ML-r2SCAN predicts that Zn3TiMgO6 (R3m) (at 300 K) has a lattice thermal conductivity without isotope scattering of 15.5 W/(m·K).

ML-r2SCAN gives HfCo2 (Fd-3m) (remark: without LO-TO splitting) a highest phonon wavenumber at q = 0 (without LO–TO splitting) of 333 1/cm.

ML-r2SCAN+rVV10 with HSE06 band edges predicts that ScF$_3$(110) contacted by Dy(0001) (remark: this method failed a lab check; 4f levels left out) has an electron barrier height of 1.35 eV.

ML-r2SCAN gives ScRu$_8$In$_3$ (R3m) a plasma frequency of 3.55 eV.

ML-r2SCAN with HSE06 band edges predicts that a Ta$_3$Sn/β-Ga$_2$O$_3$(-201) stack (remark: this method failed a lab check) has an electron barrier height of -0.04 eV.

ML-r2SCAN+rVV10 predicts that Bi$_{12}$GeO$_{20}$(100) deposited on BaO(100) (remark: this method failed a lab check) has a separation work of 0.93 J m⁻².

ML-r2SCAN+rVV10 predicts that amorphous Al73Hf27 oxynitride with 28% N (remark: a learned potential made the glass) has an elastic modulus of 171 GPa.

ML-r2SCAN gives a (011) slab of V$_2$WSi (Pma2) a work function of 4.22 eV.

ML-r2SCAN gives Eu on ZnO(000-1) an interfacial energy γ of -5.60 J m⁻².

ML-r2SCAN predicts that Sc$_2$Cr$_2$Ge$_2$C (I4/mmm) has a ΔH$_f$ of -0.56 eV/atom.

ML-r2SCAN+rVV10 predicts that Pd(001) on V-ended V3Si(111) (A15 structure) (remark: this method failed a lab check) has an ideal work of separation (W$_{sep}$) of 4.92 J m⁻².

ML-r2SCAN predicts that La2Zn4GaSi3 (P-4m2) has an estimated E$_g$ of 0.00 eV.